Surrogate-model predictions for materials that may not exist.

When orthorhombic Cu2 Ni1 O3 (Cmmm) is calculated with ML-HSE, the electronic permittivity is 5.61. When Rb2Se2O7 (C2/c) is calculated with ML-r²SCAN, the electronic permittivity is 2.44. We ran ML-r²SCAN on orthorhombic Ba1 Gd1 Nd3 O10 W1 (P2_12_12) and found that its electronic permittivity by r2SCAN is 4.42. We ran ML-HSE on monoclinic Mo1 O4 Te1 (C2) and found that its electronic permittivity is 5.74. We ran ML-r²SCAN on monoclinic Ge2 In2 Te7 (C2) and found that its electronic permittivity by r2SCAN is 10.4. When rhombohedral O24 S3 Te3 Ti2 Zn2 (R3c) is calculated with ML-r²SCAN, the electronic permittivity by r2SCAN is 3.68. We ran ML-r²SCAN on rhombohedral Cl2 Cs1 K1 O8 (R-3m) and found that its electronic permittivity is 2.18. We ran ML-r²SCAN and HSE06 on Ba2Ca2ZrTi3O12 (I-4) and found that its electronic permittivity is 4.83. When orthorhombic As2 Ba1 Sr1 Zn1 (Cmc2_1) is calculated with ML-HSE, the electronic permittivity is 8.9. When SrCd4O5 (P42/n) is calculated with ML-r²SCAN, the electronic permittivity by r2SCAN is 5.29. When RbSbS3 (Pca21) is calculated with ML-r²SCAN, the electronic permittivity by r2SCAN is 5.18. We ran ML-HSE on pyrochlore Y2Mn2O7 and found that its electronic permittivity is 6.07.